formula & space group & case & functional & surface formation energy [J m-2] \\
\hline
tetragonal Ni$_{7}$GaN$_{2}$ & P4/mmm, #123 & (001) surface plane & ML-r²SCAN & 1.45 \\